# Neural-network predictions for materials that may not exist

Formula, Symmetry, Functional, Optical birefringence at 589 nm
C3H7NS, P212121, ML-r²SCAN+rVV10 shifted to the HSE06 gap, 0.201
Fe2Na8O7, P21/c, ML-r²SCAN+U shifted to the HSE06 gap, 0.0219
GeCu2Se2, P-3m1, ML-r²SCAN shifted to the HSE06 gap, 0.49
ZnAuGaS3, P1, ML-r²SCAN shifted to the HSE06 gap, 0.146
Pb15H20Te2, Cc, ML-r²SCAN+rVV10 shifted to the HSE06 gap, 0.34
SrCd(OH)2F2, P3m1, ML-r²SCAN+rVV10 shifted to the HSE06 gap, 0.0207
Zr2N2Se, Immm, ML-r²SCAN shifted to the HSE06 gap, 0.51
K2Th(AsO4)2, P21/c, ML-r²SCAN shifted to the HSE06 gap, 0.0224